Surrogate-model predictions

With estimated HSE06, we obtain for niobium diffusing interstitially in InP (3+ charge state) a migration barrier of 1.7 eV.